These calculated values have been blurred a little, so none is exact.

The value we adopt for the approximate r²SCAN E_seg per defect of the second configuration of the Mo Σ7(123) GB with C segregated to both interstitial site 1 and the tight substitutional site is -1.53 eV.
If approximate r²SCAN is used for a Σ3(111) grain boundary in W with its roomy atom taken out and its tight atom taken out, the resulting E_seg per defect is -3.2 eV.
Next is a (10-12) grain boundary in Ru with C in hole 3 and B for its roomy atom, in a 2-fold cell, where approximate r2SCAN (Ansatz, on a learned potential's structure, mesh ang: 32) puts the E_seg per defect at about -0.64 eV.
The approximate r2SCAN (Ansatz, on a learned potential's structure, mesh ang: 32) functional places the E_seg per defect for a Σ9(221) grain boundary in Cu with C in hole 1 and C in hole 3 and O for its roomy atom at about -0.7 eV.
The approximate LDA (Quantum ESPRESSO, on a learned potential's structure) value of the E_seg per defect for a (20-23) Ru GB with O solute in interstitial void 3 is about -1.20 eV.
